| Crystal | Space group | Theory | Electron effective mass along c [mₑ] |
|---|---|---|---|
| RaBa3Sb2O9 | P-3m1 | ML-r²SCAN | 0.31 |
| lanthanum zinc pentaborate | P21/c | ML-r²SCAN | 12.8 |
| Mn2GeS4 | I-4 | ML-r2SCAN+rVV10 | 1.33 |
| WSeO6 | Amm2 | ML-r²SCAN | 1.35 |